Machine-learning estimates, not calculations

estimated HSE06 gives Se occupying one Ge site and substitutional Bi on the Ge site on neighbouring sites in diamond-cubic Ge (Fd-3m) (remark: shallow levels aren't counted) a ε(+3/+2) referenced to the valence band edge of 0.11 eV.
ML-predicted HSE06 predicts that one Zn atom in place of a host Al atom paired with an interstitial Li atom at nearest-neighbour distance in sapphire (Al2O3) (remark: shallow levels aren't counted) has a ε(+2/+1) − E_V of 0.22 eV.